These calculated values have been blurred a little, so none is exact.

Entry for Ag (111) bonded to Ta-terminated tungsten carbide-type TaN (0001): approximate r2SCAN+rVV10 ideal work of separation = about 3.9 J m⁻².
What does approximate r²SCAN give for the change in band lineup (Al0.5Ga0.5As minus GaAs) of the Sc-for-Al or Sc-for-Ga substitution at the heterointerface of Al0.5Ga0.5As on (001)-oriented GaAs (0.78×10¹⁴ per cm²)? 0.0 eV.
The value we adopt for the approximate HSE06+SOC ΔE_seg (bulk reference) of Sb for Ge in plane 3 (site 4, with 1 Ti, 1 Ge and 3 Si as neighbours) at a contact of amorphous Ti0.33(Si,Ge)0.67 on Si0.5Ge0.5, sample 4 is -0.7 eV.
Using approximate HSE, we find that the charge-state transition level (0/-2) referenced to the VBM for N on O's site next to Si on Sc's site in cubic Sc2O3 (Ia-3) is 5.62 eV.
The entry for a pair made of calcium on the zirconium site and an oxygen vacancy in monoclinic O2Zr records the approximate HSE charge-state transition level (0/-1) under the CBM as 1.12 eV.
We report the approximate HSE06+SOC conduction-band offset (GaP0.25Sb0.75 minus AlAs0.4375Sb0.5625) for the AlSb0.5625As0.4375–GaSb0.75P0.25 heterointerface, pseudomorphic on InP(001) as about 0.07 eV.
For YSc0.25In0.75O3/LaAl0.25Sc0.75O3 on SrTiO3(001) (remark: this method failed a lab check: barrier for electrons), we find the approximate dielectric-dependent hybrid+SOC conduction-band offset (LaAl0.25Sc0.75O3 minus YSc0.25In0.75O3) to be 0.77 eV.
Turning to a pair made of nitrogen on the oxygen site and lithium at an interstitial site in monoclinic HfO2, the approximate HSE metastable charge-state transition level (+2/+1) referenced to the VBM amounts to 1.56 eV.
For interstitial Cl at the In0.5Al0.5As/In0.5Ga0.5As(001) interface (1.44×10¹⁴ per cm²), we find the approximate HSE segregation energy E_seg from the In0.5Al0.5As interior to be -0.10 eV.
The approximate HSE06+SOC conduction-band offset (In0.125Al0.875As minus In0.4375Ga0.5625As0.4375P0.5625) for the In0.4375Ga0.5625As0.4375P0.5625–Al0.875In0.125As heterointerface, pseudomorphic on GaAs(110) is about -0.02 eV.
Evaluating the (1 0 0) in-plane migration barrier for Sb migration by the interstitial mechanism in ZrO2 (P21/c, monoclinic, charge -1) with approximate HSE gives 1.58 eV.
Note on sulfur occupying Ge or Si lattice sites at the interface of Si0.75Ge0.25 on (001)-oriented silicon (0.84×10¹⁴ per cm²) (remark: the alloy is an ordered stand-in): segregation energy E_seg from the Si0.75Ge0.25 interior with approximate r²SCAN is -0.03 eV.
Question: For the phosphorus impurity occupying silicon site 4 in plane 3, surrounded by 4 Si, at an amorphous Ti0.50Si0.50 contact on silicon (sample 14), what is the ΔE_seg (bulk reference) in approximate r2SCAN (Ansatz, unrelaxed)? Answer: about -0.60 eV.
Our approximate r2SCAN+rVV10 estimate of the ideal work of separation for Tl (0001) bonded to TiO2-terminated SrTiO3 (001) (remark: this method failed a lab check: a work of adhesion's change between two substrates) is 1.4 J m⁻².
Method: approximate r²SCAN; property: unrelaxed work of adhesion; structure: a film of Ir3Ni on a-ZrO2 (remark: a learned potential made the glass); value: 2.0 J m⁻².
Property: solute energy relative to the main interface site (substituted for Al, second atomic layer on the In0.5Al0.5As side); system: the Ge-for-Al or Ge-for-In substitution at the heterointerface of In0.5Al0.5As on (001)-oriented InP (1.43×10¹⁴ per cm²); approximate r²SCAN value: 0.08 eV.
